Sr4ZrN4 in P-1
functional: ML-hybrid DFT (HSE06)
predicted electronic band gap: 1.84 eV

Co7ZnO8 in P-6m2
functional: ML-hybrid DFT (HSE06)
predicted electronic band gap: 2.50 eV

USr2O4 in I4/mcm
functional: ML-hybrid DFT (HSE06)
predicted electronic band gap: 2.14 eV

C8H20AuF6N4P in C2/m
functional: ML-DD-RSH-CAM with spin-orbit coupling
predicted electronic band gap: 7.00 eV